# Neural-network predictions (not simulated directly)

C10H17Cl3CuN4O in P-1 was studied in ML-r²SCAN+rVV10, where its mean electron mass equals 24.7 m_e.
Within ML-r²SCAN+rVV10, Ba3Pb2BrCl4F5 in P2_1/c is found to have a mean electron mass of 1.05 m_e.
La3CuGeS7 in P-3m1 was studied in ML-r2SCAN meta-GGA, where its mean electron mass equals 0.92 m_e.
YPO4 (yttrium orthophosphate) in Cm was studied in ML-r2SCAN meta-GGA, where its mean electron mass equals 1.14 m_e.
Within ML-r²SCAN+rVV10, Li4CdCl6 in R-3c is found to have a mean electron mass of 0.64 m_e.
Ba2GdInSe5 in Cmc2_1 was studied in ML-r²SCAN+rVV10, where its mean electron mass equals 0.28 m_e.
Within ML-r²SCAN+U+rVV10, Cs2PuTa3O12 in R-3m is found to have a mean electron mass of 2.43 m_e.
Within ML-r2SCAN meta-GGA, Ba3InB9O18 in Pbcn is found to have a mean electron mass of 0.68 m_e.
FrGaH4 in I41/amd was studied in ML-r2SCAN meta-GGA, where its mean electron mass equals 0.55 m_e.
Within ML-r²SCAN+rVV10, CdGaAsSe in R3m is found to have a mean electron mass of 0.066 m_e.
Within ML-r²SCAN+rVV10, Rb2K2CdSb2 in R-3m is found to have a mean electron mass of 0.255 m_e.
Within ML-r²SCAN+U, Li8Cu4O11 in P1 is found to have a mean electron mass of 2.21 m_e.